# Neural-network predictions for possibly hypothetical materials (not first-principles results)

Calculations on Ga on Sb's site in Sb3Ga5O12 [Ia-3d] (in the growth that favours it most) with ML-r²SCAN with HSE06 band edges (remark: further charges may be stable) yield a ΔH$_{f}$ (E$_{F}$ = E$_{VBM}$ + E$_{g}$/2) of 1.5 eV.
Calculations on O on Cd's site in MgCd3O4 [Amm2] (in the growth that favours it most) with ML-r²SCAN+rVV10 with HSE06 band edges (remark: further charges may be stable) yield a ΔH$_{f}$ (E$_{F}$ = E$_{VBM}$ + E$_{g}$/2) of 3.8 eV.
With ML-r²SCAN with HSE06 band edges, we obtain for N on S's site in BiGa2S4 [P4/nnc] (in the growth that favours it most) (remark: further charges may be stable) a ΔH$_{f}$ (E$_{F}$ = E$_{VBM}$ + E$_{g}$/2) of 2.0 eV.
With ML-r²SCAN with HSE06 band edges, we obtain for $\mathrm{O_{i}}$ in rhombohedral Sc$_{6}$SeO$_{12}$ [R$\bar{3}$, No. 148] (in the growth that favours it most) (remark: further charges may be stable) a ΔH$_{f}$ (E$_{F}$ = E$_{VBM}$ + E$_{g}$/2) of 2.8 eV.